Values estimated by a neural network.

compound  space group  case  theory  remark  result
cubic Ca6HfO8  Fm-3m  lanthanum-on-calcium substitution (La_Ca), at the defect's most favorable μ limit  ML-r²SCAN with HSE06 band edges  further charges may be stable  defect formation enthalpy with the Fermi energy at midgap -0.95 eV
amorphous As37Ge13Te25Se25  -  -  ML-r²SCAN+rVV10  a learned potential made the glass  elastic modulus 19.2 GPa
a-Nb82P9Si9  -  -  ML-r2SCAN  a learned potential made the glass  formation energy per atom -0.22 eV per atom
Ca2Ta2O7  C2/m  Th on Ta's site  ML-r²SCAN with HSE06 band edges  further charges may be stable  (0/−) defect level above the top of the valence band 1.54 eV